# Values estimated by a neural network for real and hypothetical materials (not calculations)

compound; theory; result
InxGa1−xAs (x = 0.9375)/ZnxCd1−xTe (x = 0.9375) heterostructure, pseudomorphic on Al0.75Ga0.25Sb(001); ML-HSE06 + spin-orbit coupling; estimated energy gap of Zn0.9375Cd0.0625Te 1.81 eV
InAs0.9375P0.0625/GaSb on InAs(110); ML-HSE06 + spin-orbit coupling; estimated energy gap of GaSb 0.606 eV
InxGa1−xP (x = 0.5)/ZnS heterostructure, pseudomorphic on GaAs(001); ML-HSE06 + spin-orbit coupling; estimated energy gap of ZnS 2.66 eV
InAs1−xPx (x = 0.5625)/InAs0.1875P0.75Sb0.0625 heterostructure, pseudomorphic on InP(001); ML-HSE06 + spin-orbit coupling; estimated energy gap of InAs0.1875P0.75Sb0.0625 0.93 eV
InxGa1−xAs (x = 0.6875)/HgxZn1−xS (x = 0.4375) heterostructure, pseudomorphic on InP(001); ML-HSE06 + spin-orbit coupling; estimated energy gap of Hg0.4375Zn0.5625S 1.37 eV
InxGa1−xAs (x = 0.1875)/GaAs1−xPx (x = 0.375) heterostructure, pseudomorphic on In0.25Al0.75Sb(001); ML-HSE06 + spin-orbit coupling; estimated energy gap of GaAs0.625P0.375 0.207 eV
AlAs/In0.1875Al0.25Ga0.5625As0.3125Sb0.6875 on InP(001); ML-HSE06 + spin-orbit coupling; estimated energy gap of In0.1875Al0.25Ga0.5625As0.3125Sb0.6875 0.84 eV
AlAs/Al0.5625Ga0.4375As0.9375P0.0625 heterostructure, pseudomorphic on Al0.3125Ga0.6875As(001); ML-HSE06 + spin-orbit coupling; estimated energy gap of Al0.5625Ga0.4375As0.9375P0.0625 1.96 eV
GaAs/Si0.5625Ge0.375Sn0.0625 on GaAs(001); ML-HSE06 + spin-orbit coupling; estimated energy gap of Si0.5625Ge0.375Sn0.0625 0.86 eV
GaAs0.875P0.125/Al0.4375Ga0.5625As0.8125P0.1875 on GaAs(001); ML-HSE06 + spin-orbit coupling; estimated energy gap of Al0.4375Ga0.5625As0.8125P0.1875 1.91 eV
InxAl1−xAs (x = 0.3125)/Al0.8125Ga0.1875As0.6875Sb0.3125 heterostructure, pseudomorphic on In0.8125Ga0.1875P(001); ML-HSE06 + spin-orbit coupling; estimated energy gap of Al0.8125Ga0.1875As0.6875Sb0.3125 1.59 eV
Al0.125Ga0.875As/In0.875Al0.125As0.6875P0.3125 on GaAs(001); ML-HSE06 + spin-orbit coupling; estimated energy gap of In0.875Al0.125As0.6875P0.3125 0.95 eV
Hg0.5625Zn0.4375S0.9375Te0.0625/In0.125Ga0.875As0.5625P0.4375 on GaAs(001); ML-HSE06 + spin-orbit coupling; estimated energy gap of In0.125Ga0.875As0.5625P0.4375 1.59 eV
AlxGa1−xAs (x = 0.125)/InxGa1−xP (x = 0.4375) heterostructure, pseudomorphic on GaAs(110); ML-HSE06 + spin-orbit coupling; estimated energy gap of In0.4375Ga0.5625P 1.96 eV
Ge/In0.5625Al0.4375P on In0.6875Al0.3125P(001); ML-HSE06 + spin-orbit coupling; estimated energy gap of In0.5625Al0.4375P 2.09 eV
In0.75Al0.25P0.8125Sb0.1875/CdS1−xSex (x = 0.3125) heterostructure, pseudomorphic on GaAs0.5Sb0.5(001); ML-HSE06 + spin-orbit coupling; estimated energy gap of CdS0.6875Se0.3125 1.77 eV
InxAl1−xP (x = 0.3125)/AlxGa1−xAs (x = 0.75) heterostructure, pseudomorphic on GaAs(001); ML-HSE06 + spin-orbit coupling; estimated energy gap of Al0.75Ga0.25As 1.97 eV
AlP/InxGa1−xP (x = 0.5625) heterostructure, pseudomorphic on AlP(001); ML-HSE06 + spin-orbit coupling; estimated energy gap of In0.5625Ga0.4375P 1.80 eV
InAs/AlAs1−xSbx (x = 0.9375) heterostructure, pseudomorphic on InP(001); ML-HSE06 + spin-orbit coupling; estimated energy gap of AlAs0.0625Sb0.9375 1.12 eV
In0.125Al0.0625Ga0.8125As/In0.6875Al0.125Ga0.1875As heterostructure, pseudomorphic on In0.3125Ga0.6875Sb(001); ML-HSE06 + spin-orbit coupling; estimated energy gap of In0.6875Al0.125Ga0.1875As 0.276 eV
In0.1875Al0.8125As0.1875Sb0.8125/AlSb heterostructure, pseudomorphic on GaSb(001); ML-HSE06 + spin-orbit coupling; estimated energy gap of AlSb 1.45 eV
Ge1−xSnx (x = 0.0625)/InxAl1−xAs (x = 0.25) heterostructure, pseudomorphic on In0.5625Al0.4375P(110); ML-HSE06 + spin-orbit coupling; estimated energy gap of In0.25Al0.75As 1.74 eV
GaAs0.5625Sb0.4375/InP on Al0.875Ga0.125P(001); ML-HSE06 + spin-orbit coupling; estimated energy gap of InP 1.24 eV
ZnS/AlAs1−xPx (x = 0.6875) heterostructure, pseudomorphic on InP(110); ML-HSE06 + spin-orbit coupling; estimated energy gap of AlAs0.3125P0.6875 1.61 eV